Estimated by a model fitted to DFT

Task: estimate the ML-HSE result for the Ni_Zr–S_O center in m-zirconium dioxide.
Answer: complex binding energy (neutral pair from neutral constituents, energy released on pairing) 3.12 eV

Q: What does ML-predicted HSE give for the Se_Si–Cr_i center in diamond cubic silicon [Fd-3m]?
A: The complex binding energy (Fermi energy at the valence band edge, energy released on pairing) is -0.34 eV.

Q: What does ML-estimated HSE give for the Mg_Si–Sb_Si center in β-silicon nitride?
A: The complex binding energy (Mg_Si (q = -2) + Sb_Si (q = -1) ⇌ (Mg_Si–Sb_Si) (q = -3), energy released on pairing) is -0.65 eV.

Q: What does ML-predicted HSE give for the Cd_C–P_Si center in 4H-silicon carbide?
A: The complex binding energy (Cd_C (q = -1) + P_Si (q = +1) ⇌ (Cd_C–P_Si) (q = 0), energy released on pairing) is 1.53 eV.

Task: estimate the ML-predicted HSE result for the P_O–N_i center in θ-aluminum oxide.
Answer: complex binding energy (P_O (q = +1) + N_i (q = 0) ⇌ (P_O–N_i) (q = +1), energy released on pairing) 2.15 eV

Task: estimate the ML-HSE result for the Ni_Zn–Sn_Zn center in zinc-blende ZnS.
Answer: complex binding energy (Fermi energy at the conduction band edge, energy released on pairing) 0.3 eV

Q: What does ML-estimated HSE give for the Y_Ga–Be_i center in alpha-gallium(III) nitride?
A: The complex binding energy (Fermi energy at the valence band edge, energy released on pairing) is 0.37 eV.

Q: What does ML-HSE give for the As_O–Sr_Hf center in monoclinic hafnia [P2_1/c]?
A: The complex binding energy (Fermi energy at the conduction band edge, energy released on pairing) is -0.32 eV.

Q: What does ML-HSE give for the Ca_Sc–Si_O center in C-type scandia?
A: The complex binding energy (Ca_Sc (q = -1) + Si_O (q = +6) ⇌ (Ca_Sc–Si_O) (q = +5), energy released on pairing) is 2.15 eV.

Q: What does ML-HSE give for the Sr_Si–V_Si center in alpha-quartz silicon dioxide?
A: The complex binding energy (Sr_Si (q = -1) + V_Si (q = 0) ⇌ (Sr_Si–V_Si) (q = -1), energy released on pairing) is 4 eV.

Q: What does ML-predicted HSE give for Se on O's site next to interstitial H in wurtzite ZnO [P63mc]?
A: The complex binding energy (neutral pair from neutral constituents, energy released on pairing) is 0.09 eV.

Task: estimate the estimated HSE result for the Cu_Y–Lu_Y center in cubic yttria.
Answer: complex binding energy (Fermi energy at mid-gap, energy released on pairing) 0.17 eV